Surrogate-model predictions

At the estimated r2SCAN level, In_Ir–V_Ir pair in Ir (fcc) shows a migration barrier of 2.63 eV. According to surrogate r2SCAN, diffusing Fe interstitials [+3] in Ge (space group Fd-3m) (diamond-cubic) has a rate-limiting migration barrier of 0.61 eV. At the ML-estimated r2SCAN level, Ti_int in charge state +4 in ZrO2 (tetragonal) shows a migration barrier of 2.48 eV. According to ML-estimated r2SCAN, the -4 state of Fe_Al + V_Al complex in Al2O3 (corundum) has a kinetic barrier to long-range diffusion of 2.37 eV. According to ML-estimated r2SCAN, Sn atom at an interstitial site in charge state +2 in zinc-blende ZnS has an activation energy for migration of 1.03 eV. At the estimated r2SCAN level, Zr_Ag bound to a nearest-neighbour Ag vacancy in fcc Ag shows a migration enthalpy of 0.72 eV. At the ML-predicted HSE06 level, migration of interstitial Au in InP (space group F-43m) (zinc-blende, charge +1) shows a migration barrier of 0.69 eV. At the surrogate r2SCAN level, diffusing Lu interstitials carrying total charge +1 in GaN (wurtzite) shows a migration barrier of 1.76 eV. At the ML-estimated r2SCAN level, interstitial Ta carrying total charge 0 in ZnSe (space group F-43m) (zinc-blende) shows a kinetic barrier to long-range diffusion of 1.14 eV. At the surrogate HSE06 level, the 0 state of Ge_Ca + V_Ca complex in CaF2 (space group Fm-3m) (fluorite-type) shows an energy barrier for diffusion (excluding formation) of 1.96 eV. At the estimated r2SCAN level, interstitial gold diffusion in HfO2 (space group Pca21) (polar orthorhombic, charge +1) shows a long-range migration barrier of 1.23 eV. According to ML-predicted r2SCAN, migration of interstitial Pt in GaSb (space group F-43m) (zinc-blende, charge +1) has a hopping barrier for long-range diffusion of 0.4 eV. According to ML-HSE06, the +2 state of interstitial Sn in WSe2 (space group P63/mmc) (bulk 2H) has a rate-limiting migration barrier of 1.44 eV. According to surrogate r2SCAN, Br migration by the interstitial mechanism in SnO2 (space group P42/mnm) (rutile, charge +1) has an energy barrier for diffusion (excluding formation) of 0.49 eV. According to ML-predicted HSE06, Be on interstitial sites in charge state +2 in YOF (rhombohedral) has an activation energy for migration of 1.11 eV. At the ML-predicted r2SCAN level, migration of interstitial Bi in SiC (space group F-43m) (3C, charge +1) shows a migration barrier of 2.21 eV.